* La3AlC3 (space group Pnma), (100) surface: ML-r2SCAN specific surface energy 0.8 J m⁻²